Surrogate-model predictions

Sr2Sn(100)/YScO3(110) was studied in ML-r2SCAN+rVV10, where its interface separation energy equals 1.64 J/m2.
Within ML-r2SCAN+rVV10, CuAu3(110)/BaAg5(0001) is found to have an interface separation energy of 2.29 J/m2.